Machine-learning estimates for materials that may not exist

When amorphous Ta43Ga42B15 oxide is calculated with ML-r²SCAN+rVV10 (remark: a learned potential made the glass), the mass density is 5.96 g cm⁻³.
We ran ML-r²SCAN on Ta$_{61}$Ca$_{16}$Au$_{14}$Fe$_9$ amorphous alloy (at.%) (remark: a learned potential made the glass) and found that its mass density is 12.37 g cm⁻³.
When a-P$_2$O$_5$–SiO$_2$ (51.5 mol% P$_2$O$_5$, 48.5 mol% SiO$_2$) is calculated with ML-r²SCAN+rVV10 (remark: a learned potential made the glass), the mass density is 2.46 g cm⁻³.
When a-SnO$_2$–Ga$_2$O$_3$–ZnO (60.2 mol% SnO$_2$, 20.5 mol% Ga$_2$O$_3$, 19.3 mol% ZnO) is calculated with ML-r²SCAN+rVV10 (remark: a learned potential made the glass), the mass density is 6.12 g cm⁻³.
When a-TeO$_2$-ZrO$_2$ (molar ratio 53:47) is calculated with ML-r²SCAN+rVV10 (remark: a learned potential made the glass), the mass density is 5.29 g cm⁻³.
We ran ML-r²SCAN+rVV10 on a-As$_{22}$Sb$_{52}$S$_{26}$ (at.%) (remark: a learned potential made the glass) and found that its mass density is 5.16 g cm⁻³.
We ran ML-r²SCAN+rVV10 on a-SnO$_2$–Al$_2$O$_3$–ZnO–ZrO$_2$ (76.5 mol% SnO$_2$, 9.3 mol% Al$_2$O$_3$, 7.7 mol% ZnO, 6.6 mol% ZrO$_2$) (remark: a learned potential made the glass) and found that its mass density is 6.05 g cm⁻³.
When a-Al$_{16}$Sb$_{34}$Te$_{50}$ (at.%) is calculated with ML-r²SCAN+rVV10 (remark: a learned potential made the glass), the mass density is 5.42 g cm⁻³.
We ran ML-r²SCAN+rVV10 on amorphous Si44La37P19 oxide (remark: a learned potential made the glass) and found that its mass density is 4.06 g cm⁻³.
We ran ML-r²SCAN+rVV10 on amorphous Pt7P9Se40S44 (remark: a learned potential made the glass) and found that its mass density is 3.27 g cm⁻³.
We ran ML-r²SCAN+rVV10 on amorphous Si51Sb49 oxide (remark: a learned potential made the glass) and found that its mass density is 3.91 g cm⁻³.
When a-SiO$_2$–Nb$_2$O$_5$–CaO (84.8 mol% SiO$_2$, 8.7 mol% Nb$_2$O$_5$, 6.5 mol% CaO) is calculated with ML-r²SCAN+rVV10 (remark: a learned potential made the glass), the mass density is 2.62 g cm⁻³.
We ran ML-r²SCAN+rVV10 on a-Al$_{0.76}$La$_{0.24}$O$_{1.02}$N$_{0.32}$ (remark: a learned potential made the glass) and found that its mass density is 4.14 g cm⁻³.
When a-SiO$_2$–MgO–ZnO (52 mol% SiO$_2$, 34 mol% MgO, 14 mol% ZnO) is calculated with ML-r²SCAN+rVV10 (remark: a learned potential made the glass), the mass density is 2.97 g cm⁻³.
We ran ML-r²SCAN+rVV10 on a-Si$_{11}$As$_5$Se$_{84}$ (at.%) (remark: a learned potential made the glass) and found that its mass density is 3.94 g cm⁻³.
We ran ML-r²SCAN+rVV10 on a-La$_2$O$_3$–In$_2$O$_3$–TiO$_2$ (67 mol% La$_2$O$_3$, 16.5 mol% In$_2$O$_3$, 16.5 mol% TiO$_2$) (remark: a learned potential made the glass) and found that its mass density is 6.16 g cm⁻³.
We ran ML-r²SCAN+rVV10 on a-La$_{0.64}$B$_{0.36}$O$_{1.25}$N$_{0.17}$ (remark: a learned potential made the glass) and found that its mass density is 5.44 g cm⁻³.
We ran ML-r²SCAN on a-Co$_{58}$B$_9$P$_{33}$ (at.%) (remark: a learned potential made the glass) and found that its mass density is 6.99 g cm⁻³.
We ran ML-r²SCAN+rVV10 on amorphous Si72Al15B13 oxide (remark: a learned potential made the glass) and found that its mass density is 2.22 g cm⁻³.
When a-ZnO–GeO$_2$–WO$_3$–Ga$_2$O$_3$ (55.8 mol% ZnO, 20 mol% GeO$_2$, 18.9 mol% WO$_3$, 5.3 mol% Ga$_2$O$_3$) is calculated with ML-r²SCAN+rVV10 (remark: a learned potential made the glass), the mass density is 5.58 g cm⁻³.
We ran ML-r²SCAN+rVV10 on a-As$_8$Sb$_{56}$Se$_{36}$ (at.%) (remark: a learned potential made the glass) and found that its mass density is 5.63 g cm⁻³.
When a-SnO$_2$–MgO–P$_2$O$_5$ (48.3 mol% SnO$_2$, 36.8 mol% MgO, 14.9 mol% P$_2$O$_5$) is calculated with ML-r²SCAN+rVV10 (remark: a learned potential made the glass), the mass density is 4.59 g cm⁻³.
We ran ML-r²SCAN+rVV10 on a-Ge$_{31}$As$_{31}$Se$_{38}$ (at.%) (remark: a learned potential made the glass) and found that its mass density is 4.65 g cm⁻³.
When a-Hf$_{0.62}$La$_{0.38}$O$_{1.16}$N$_{0.43}$ is calculated with ML-r²SCAN+rVV10 (remark: a learned potential made the glass), the mass density is 8.24 g cm⁻³.
When Fe$_{69}$Ni$_7$B$_{24}$ amorphous alloy (at.%) is calculated with ML-r²SCAN (remark: a learned potential made the glass), the mass density is 7.37 g cm⁻³.
We ran ML-r²SCAN on Co$_{64}$Fe$_{29}$Si$_7$ amorphous alloy (at.%) (remark: a learned potential made the glass) and found that its mass density is 8.19 g cm⁻³.
We ran ML-r²SCAN+rVV10 on a-Sc$_2$O$_3$–GeO$_2$ (57.5 mol% Sc$_2$O$_3$, 42.5 mol% GeO$_2$) (remark: a learned potential made the glass) and found that its mass density is 4.06 g cm⁻³.
When amorphous Fe oxynitride with 44% N is calculated with ML-r²SCAN+rVV10 (remark: a learned potential made the glass), the mass density is 5.36 g cm⁻³.
When a-TeO$_2$–Al$_2$O$_3$–ZrO$_2$–BaO (38.8 mol% TeO$_2$, 17.6 mol% Al$_2$O$_3$, 22.4 mol% ZrO$_2$, 21.2 mol% BaO) is calculated with ML-r²SCAN+rVV10 (remark: a learned potential made the glass), the mass density is 4.81 g cm⁻³.
When a-P$_2$O$_5$–SnO$_2$ (40.8 mol% P$_2$O$_5$, 59.2 mol% SnO$_2$) is calculated with ML-r²SCAN+rVV10 (remark: a learned potential made the glass), the mass density is 4.01 g cm⁻³.
When amorphous Nb88Hf12 oxynitride with 8% N is calculated with ML-r²SCAN+rVV10 (remark: a learned potential made the glass), the mass density is 4.89 g cm⁻³.
When a-P$_2$O$_5$–Ta$_2$O$_5$–WO$_3$ (35 mol% P$_2$O$_5$, 31.7 mol% Ta$_2$O$_5$, 33.3 mol% WO$_3$) is calculated with ML-r²SCAN+rVV10 (remark: a learned potential made the glass), the mass density is 5.00 g cm⁻³.